All values below are estimates from a machine-learned model of what the named method would give, not calculations or measurements. Some random noise has been added.

This section concerns N on As's site next to interstitial C in zinc-blende GaAs (F-43m), whose binding energy E_b (energy released on pairing) for neutral pair from neutral constituents in ML-predicted HSE06 is 2.40 eV.
For Cu(111) deposited over a sheet density of 5.8e14 B atoms per cm² on Ta-terminated TaN(0001) (tungsten carbide structure) (remark: not checked against measurements), we find the ML-predicted r2SCAN interfacial work of separation to be about 3.9 J/m².
Next is one Al atom in an interstitial position at the boundary between Ge(110) and a film of ScGa3 (relaxed from COD 1523115) (remark: an idealized interface), where ML-predicted r2SCAN puts the segregation energy (best interface site versus semiconductor bulk, negative values favour pile-up) at -2.6 eV.
Estimated segregation energy (minimum dopant energy over interface sites minus its energy within the semiconductor) for the amorphous Sc0.8Y0.2O1.5/Si(100) heterointerface hosting the Ta_i defect (remark: an idealized interface; a learned potential made the glass) (ML-predicted r2SCAN): about 0.2 eV.
In the case of substitutional Be on the Si site at the interface of Si(100) with an overlayer of VGe2 (remark: an idealized interface), the dopant segregation energy from ML-predicted r2SCAN is -2.4 eV.
Modelling the Ag(001)/Nb2O5(111) (B-type pentoxide structure) stack with Si at a coverage of 0.33 ML between the layers (remark: this method failed a lab check: a work of adhesion's change between two substrates) with ML-predicted r²SCAN+rVV10, one finds that the relaxed separation work (lower of the values for leaving the impurity on the film or on the substrate) is 1.05 J/m².
Within ML-predicted HSE06, the binding energy of the complex for neutral defects (energy released on pairing) for a defect pair of the vanadium interstitial and Si-site Be in zinc blende Si0.5Ge0.5 (ordered arrangement of the alloy atoms) comes to 2.1 eV.
Applied to an interstitial Sc atom at the Si(110) face beneath a layer of LaGe (relaxed from COD 7222537) (remark: an idealized interface), ML-predicted r2SCAN gives the best-site segregation energy as -2.2 eV.
In this work, the solute segregation energy (energy with the dopant at its preferred interface site less that with it in the semiconductor) for the Nb interstitial at the interface of amorphous La0.6Al0.4O1.5 on Ge(100) (remark: an idealized interface; a learned potential made the glass) at the ML-predicted r2SCAN level is -5.1 eV.
Result for C(i)-Te(F) in calcium difluoride (Fm-3m), ML-predicted HSE06 level, association energy (neutral pair from neutral constituents, isolated defects minus complex): about 2.32 eV.
ML-predicted r²SCAN+rVV10 puts the film-substrate work of separation (including relaxation, with the impurity remaining on the surface where it is more stable) for the Cd(0001)/CoSi(110) (FeSi structure) interface after the addition of H impurities at 2.5e14 cm⁻² (remark: this method has passed no lab check, and failed one on pairs that react) at 1.3 J/m².
